Surrogate-model predictions

SiC in F-43m, Cl migration by the vacancy mechanism, 3C, on Si's site, paired with a vacancy of Si, charge -2 by ML-HSE06 → migration barrier 4.71 eV